1. Nb3Pt contact on InP (110): ML-r2SCAN with HSE06 band edges (remark: this method failed a lab check) Schottky barrier Φ_n 0.34 eV
2. Ba2ThMoO6 in Fm-3m: ML-HSE06 heat of formation -2.95 eV per atom
3. CoSn (0001) [P6/mmm]/BaAgP (11-20) [P63/mmc] Schottky contact, lattice match 2: ML-r2SCAN+rVV10 with HSE06 band edges (remark: this method failed a lab check) Schottky barrier Φ_n 0.29 eV
4. MgGe2O5 in P-1, (110) facet, from the bulk band edges: ML-HSE06 E_vac − E_VBM 8.52 eV
5. BaMo6Te3S3 in P-6, Te and Mo on each other's sites, charge: 0: ML-r2SCAN+rVV10 defect formation energy E_form of a closely spaced antisite pair 6.12 eV
6. MgThN2 in Pnma: ML-r2SCAN heat of formation -1.48 eV per atom
7. Eu3Sc2O7 in Cmc21, (100) facet: ML-r2SCAN work function Φ 3.10 eV
8. BaCaLuHO3 in I-4, (110) facet, from the bulk band edges: ML-HSE06 E_vac − E_VBM 4.86 eV
9. a-Ni0.5Au0.27Ti0.23: ML-r2SCAN (remark: a learned potential made the glass) dens. 11.21 g/cm³
10. C16H11CdIN2O in P-1: ML-r2SCAN isotope-pure κ_ph at T = 300 K, averaged over directions (BTE, r2SCAN) 1.35 W/mK
11. PbTiO3 (100) [Pm-3m] covered by PtP2 (100) [Pa-3]: ML-r2SCAN+rVV10 with HSE06 band edges valence band lineup (PtP2 measured from PbTiO3) 1.68 eV
12. HfRu2Mo in P3m1, (01-12) surface: ML-r2SCAN surface formation energy 2.48 J m⁻²
13. non-crystalline S0.6As0.26In0.14: ML-r2SCAN+rVV10 (remark: a learned potential made the glass) formation energy per atom -0.23 eV per atom
14. Mo2B on Si(001): ML-r2SCAN with HSE06 band edges (remark: this method failed a lab check) Schottky barrier Φ_n 0.48 eV
15. Zr6FeAl2 contact on c-BN (001): ML-r2SCAN interfacial energy 2.87 J m⁻²
16. Ti2Cr2Ga3Pt14 in P4/mbm: ML-r2SCAN predicted bandgap 0.00 eV
17. KNdSiO4 in P21: ML-r2SCAN+rVV10 (remark: without LO-TO splitting) ω_max(Γ) 991 1/cm
18. ZnCa4(PO4)6 in Pc: ML-r2SCAN+U compression modulus 53 GPa
19. Hf2TeS3 in C2/m: ML-r2SCAN+rVV10 CBM effective mass 0.52 m₀
20. AlP/AlAs1−xPx (x = 0.1875) heterojunction, (001) orientation, at the in-plane lattice constant of Al0.125Ga0.875P: ML-HSE06 with spin–orbit coupling (remark: this method failed a lab check) conduction band lineup (AlAs0.8125P0.1875 measured from AlP) 0.07 eV
21. K2HfTe2Br in P-3m1: ML-r2SCAN+rVV10 elastic shear modulus 18.6 GPa
22. TiMgO in P21/c, (010) facet: ML-r2SCAN surface formation energy 1.31 J m⁻²
23. TaV2 contact on AlSb (001): ML-r2SCAN interfacial energy 0.68 J m⁻²
24. Sr2ZrO4 in I4/mmm, Ca_Zr, in the growth that favours it most: ML-r2SCAN with HSE06 band edges (remark: further charges may be stable) defect formation energy E^f for a mid-gap Fermi level 0.19 eV
25. P-3m1 CaI2(0001) on F-43m AlP(110): ML-r2SCAN+rVV10 with HSE06 band edges valence band lineup (CaI2 measured from AlP) -0.73 eV
26. Si0.21875Ge0.78125/Si0.90625Sn0.09375 on Si(001): ML-HSE06 with spin–orbit coupling (remark: this method failed a lab check) valence band lineup (Si0.21875Ge0.78125 measured from Si0.90625Sn0.09375) 0.43 eV
27. amorphous Ti58Nb42 oxide: ML-r2SCAN (remark: a learned potential made the glass) ε_s 28.7
28. ScRhAgIn in F-43m: ML-r2SCAN compression modulus 125 GPa
29. Sr9CaTm2In2Se16 in Cc: an ML model of an optimally tuned hybrid with spin-orbit coupling (remark: 4f levels left out) predicted bandgap 3.14 eV
30. Al4Sb3As in I-42m, C on Sb's site: ML-r2SCAN+rVV10 with HSE06 band edges (remark: further charges may be stable) transition level ε(−/0) measured from the VBM 0.04 eV
31. Sr4PdO6 in R-3c, (10-14) surface, from the bulk band edges: ML-HSE06 E_vac − E_VBM 4.21 eV
32. NiIrSi4 in I41/amd, (101) facet: ML-RPBE ΔE_H (RPBE) -0.11 eV